Surrogate-model predictions

According to ML-r²SCAN+rVV10, Fd-3m Ti2C(100) on Fm-3m PaN(111) has a separation work of 3.25 J/m2.
At the ML-r²SCAN+rVV10 level, K<sub>2</sub>HgO<sub>2</sub>(110) (I4/mmm) grown on ZrO<sub>2</sub>(100) (P4<sub>2</sub>/nmc) shows a separation work of 1.34 J/m2.